In place of calculations or measurements, all entries below give a machine-learned model's estimate of what the named method would yield. Some random noise has been added.

For the best-site segregation energy of substitutional gallium on the Si site at the boundary between Si (100) and a film of HfN (remark: an idealized interface), ML-r²SCAN yields -0.68 eV.
ML-HSE association energy (positive means attraction) for neutral defects for substitutional Fe adjacent to a Hf interstitial in Si: about 2.3 eV.
ML-HSE trap binding energy (last interstitial only, all species neutral, positive if trapped) for an extra silver atom between lattice sites bound to a dopant-vacancy complex of composition Al2V in Ge: 3.03 eV.
For the binding energy Eb (neutral pair from neutral constituents, positive = bound) of the Pd(i)-W(Ge) associate in zinc-blende SiGe (ordered arrangement of the alloy atoms), ML-HSE yields 1.28 eV.
Within ML-HSE, the binding energy of the complex (energy released on pairing) for neutral pair from neutral constituents for the complex formed by vanadium on the Ce site and As on the O site in ceria (CeO₂) comes to 4.83 eV.
If ML-r²SCAN is used for a single lithium interstitial where In meets Si (110) (remark: an idealized interface), the resulting segregation energy per atom (most stable interface position minus a position inside the semiconductor) is -0.51 eV.
The short answer is that the ML-r²SCAN best-site segregation energy (interface minus semiconductor interior) for a single antimony atom replacing Si at the SiGe (100) face beneath a layer of Nb (remark: an idealized interface) is about -1.1 eV.
The segregation energy per dopant atom for one palladium atom in an interstitial position at the interface that Si (110) forms with Rh2Si (remark: an idealized interface), according to ML-r²SCAN, is about -1.6 eV.
ML-HSE pair binding energy (energy released on pairing) for neutral defects for the H–B complex (H$_{i}$–B$_{i}$) in zinc blende Si$_{0.5}$Ge$_{0.5}$ (chemically ordered alloy): about 2.8 eV.
Checked the ML-HSE total association energy (energy released when the vacancy and all dopants come together, all species neutral) for a cluster of one Ga and two Zn substituted next to a vacancy in diamond-cubic Ge (Fd-3m) and got 2.49 eV.
The table lists the ML-r2SCAN+rVV10 work of separation after relaxation for an overlayer of Ga (010) on CoSi (001) with chromium impurities at 1.3e15 cm⁻² at the buried interface (remark: this method has passed no lab check, and failed one on pairs that react) as 3.53 J/m2.
The ML-r²SCAN data give the film-substrate work of separation (including relaxation, with the impurity remaining on the surface where it is more stable) for an interface holding 2.1 atoms of carbon per square nanometre between CuZn (110) and Mg-terminated KMgF3 (001) (remark: not checked against measurements) as 0.3 J/m2.
Our ML-HSE estimate of the binding energy (positive if they attract) (between neutral defects) for the complex formed by substitutional fluorine and substitutional nickel in diamond cubic Si (Fd-3m) is 1.8 eV.
Using ML-r²SCAN, we find that the segregation energy (final minus initial energy as the dopant leaves the semiconductor interior for the best interface site) for an interface between LaIr5 (relaxed from COD 1523280) and Si (111) containing the Cr_i defect (remark: an idealized interface) is -0.9 eV.
If ML-HSE is used for the tungsten–gold complex (W_{Si}–Au_{i}) in zinc-blende SiGe (ordered alloy phase), the resulting binding energy (positive if they attract) (between neutral defects) is about 2.8 eV.
The ML-r²SCAN number for the energy of segregation (dopant at the optimal interface site minus dopant in the semiconductor) of a substitutional antimony atom located at the Ge (111)/Ag boundary (remark: an idealized interface) is about -1.06 eV.
If ML-HSE is used for Fe_{i}–Ta_{Zr} in zircon (ZrSiO4), the resulting binding energy (positive if they attract) (between neutral defects) is about 0.2 eV.
For hydrogen at an interstitial site at the buried interface of Ti5Ge3-covered Ge (100) (remark: an idealized interface), the ML-r²SCAN interfacial segregation energy (energy at the preferred interface site, taking the semiconductor interior as zero) is -1.6 eV.
